formula  space group  theory  εs
MnPtI3F3  R-3  ML-r2SCAN+U and HSE06  9.1
lanthanum silver oxide (La3AgO5)  R3m  ML-r2SCAN+U  16.9